Estimates, from a fitted model

Columns: ML-estimated forbidden gap [electron volts]; ML-estimated formation enthalpy per atom [eV/atom]; ML-estimated indentation hardness [HV]
In0.7Tb0.3VO4: 3.00, -2.50, 655
Rb0.8Cs0.2BiS2: 1.29, -0.80, 97
Dy3Mg0.5Ge0.8Si0.2S7: 2.60, -1.80, 481
FeTe0.25Se0.75 (P63/mmc): 0.62, -0.30, 227
Li2TeWO5.9Se0.1: 3.81, -1.96, 393
As0.95P0.05O2: 4.42, -1.43, 334
Mg0.9Zn0.1Te: 3.25, -1.03, 117
NaBaKSe2: 3.18, -1.70, 89
Mg2NdMoO6: 1.90, -2.90, 845
Ga2YbCa5F19: 7.99, -3.89, 339
Co0.5Fe0.5O: 2.52, -1.40, 513
Cs2Sn0.99Al0.01I5.99: 1.29, -1.07, 68
SnCd6Ba3Cs4Te12: 1.80, -1.03, 122
Cu2ZnSn0.18Si0.82S4: 2.56, -0.68, 404
PS0.97O0.03I: 2.22, -0.19, 89
Ho0.04Sc0.96PO4: 7.04, -3.29, 1156
SbTe0.95S0.05I: 1.27, -0.19, 71
Si0.15Ge0.85O2: 5.30, -2.13, 911
Ca0.999Eu0.001ICl (Pnma): 6.31, -2.31, 71
CuAl2LiSe4: 3.08, -1.05, 288
Bi1.4Cl9K3Sb0.6: 2.76, -1.53, 64
BN0.3As0.7: 1.32, -0.21, 2138
PbEu3S10Si3: 2.15, -1.46, 244
HgAg4MgTe2Se2: 0.70, -0.34, 75
Al2Mn2O7: 2.23, -2.54, 1697
Zn0.1Fe1.9O3: 2.15, -1.71, 847
Cs0.8Tl0.2TbS2: 2.98, -2.02, 216
MgAgPS4: 2.93, -0.72, 257
CuLa2KS4: 2.17, -1.93, 252
Cs2Sn0.89In0.09I5.91: 1.21, -1.07, 67
DySc0.04Fe0.96O3: 2.08, -2.88, 908
GeSe2S6: 2.36, -0.13, 92